Values estimated by a neural network (not simulated directly):

Within ML-r2SCANh, of the electrons alone, at long wavelengths, Be2 Cd3 Mg15 S8 Se12 (P2_12_12_1) is found to have a refractive index of 2.08.
Ag1 B1 O4 Ti1 (P4/nmm) was studied in ML-r²SCAN, where its mean longitudinal polar phonon equals 67.1 meV.
Within ML-r²SCAN, FeSiGaPt (I-4m2) is found to have a permittivity at 633 nm (ε1) of 4.7.
Within ML-r²SCAN, Mo2 Nb6 Zn1 (C2/c) is found to have an elastic constant (C11) of 272 GPa.
ZrTa3Rh2 (Fmm2) was studied in ML-r²SCAN, where its cohesive energy equals 7.13 eV/atom.
Ga3 Mg3 Ni1 (P-62m) was studied in ML-r²SCAN, where its predicted band gap with spin-orbit coupling equals 0.00 eV.
Ca4 Ga1 O8 Ta1 (Cmmm) was studied in ML-r²SCAN, where its vibrational free energy (200 K) equals 47.8 meV/atom.
Cd21 Co2 Si14 Zn3 (P-3m1) was studied in ML-r2SCAN+rVV10, where its elastic constant (C13) equals 42 GPa.